| compound | symmetry | case | method | result |
|---|---|---|---|---|
| WFe intermetallic | Cmmm, #65 | (010) face | ML-BEEF-vdW, on RPBE's structures | N adsorption energy (BEEF-vdW) -1.51 eV |
| ordered Cs₀.₅Rb₀.₅SnP(100) | P2₁/m, #11 | - | an ML model of the study of adsorption in HSE06 (starting from r2SCAN+rVV10's structures) | ΔE_S* (HSE06) -0.62 eV |
| Ni₄As₃Si(110) | Im3̄m, #229 | - | ML-BEEF-vdW, on RPBE's structures | Cl adsorption energy (BEEF-vdW) -0.73 eV |
| Tb₁₅Ag₂P₃Se₁₄(010) | Cmme, #67 | - | ML-RPBE | H adsorption energy (RPBE) 0.09 eV |
| ErCsTe2 | P-421m | (001) surface | ML-r2SCAN meta-GGA | E_ads of NH₃ (r2SCAN) -0.69 eV |
| Ag₂AuAl intermetallic | P2₁/m, #11 | (112̄) face | ML-RPBE | H adsorption energy (RPBE) 0.12 eV |
| Zr2Fe2Ni7Rh2 | Pmna | (010) surface | an ML model of the study of adsorption in HSE06+D4 (starting from r2SCAN's structures) | ΔE_ads of O (HSE06-D4) -1.28 eV |
| CoNi₂Pt₃ intermetallic | P4/m, #83 | (211) face | ML-RPBE | CO adsorption energy using the revised PBE functional of Hammer, Hansen and Nørskov -1.42 eV |
| AuNiAg intermetallic | Cmcm, #63 | (010) face | ML-RPBE | N adsorption energy (RPBE) 2.61 eV |
| CuTa3O8 | P21/c | (001) surface | an ML model of the study of adsorption in HSE06+D4 (starting from r2SCAN's structures) | adsorption energy E_ads of OH calculated using HSE06 with the D4 dispersion correction 0.53 eV |
| Sr₂SnO₄ (strontium orthostannate) | I4/mmm, #139 | (001) face | ML-RPBE | Cl adsorption energy (RPBE) 0.08 eV |
| cerium ruthenium germanide (CeRu₂Ge₂) | I4/mmm, #139 | (110) face | ML-RPBE | H adsorption energy (RPBE) -0.46 eV |
| Ti₄PC₂(130) | Cmcm, #63 | - | an ML model of the study of adsorption in HSE06 (starting from r2SCAN's structures) | ΔE_N* (HSE06) -2.24 eV |
| Y7Hf5Zr3N13 | R-3m | (10-14) surface | ML-r2SCAN meta-GGA | E_ads of CO (r2SCAN) -2.90 eV |
| calcium indium germanide (CaIn₃Ge₄) | P3, #143 | (112̄0) face | ML-RPBE | OH adsorption energy using the revised PBE functional of Hammer, Hansen and Nørskov -0.81 eV |
| Co₅NiIr₂Rh intermetallic | Pmm2, #25 | (001) face | ML-RPBE | H adsorption energy (RPBE) -0.43 eV |